Surrogate-model predictions

c-Si, vanadium at an interstitial site complexed with a substitutional indium dopant by ML-HSE06 → complex binding energy (neutral pair from neutral constituents, energy cost of separating the pair) 1.54 eV
low quartz (SiO2), single Cd atom replacing Si next to the O vacancy by ML-predicted HSE06 (remark: shallow levels aren't counted) → transition level above valence band (+1/0) 1.74 eV
α-Al2O3, 1NN complex of one N atom in place of a host O atom with K substituting for Al by ML-estimated HSE06 → binding energy of the complex formed via K_Al(+1) + N_O(+3) → K_Al–N_O(+4) 3.63 eV
rutile GeO2, As on Ge's site next to Mg on Ge's site by estimated HSE06 (remark: shallow levels aren't counted) → ε(0/-1) above the valence band maximum 0.85 eV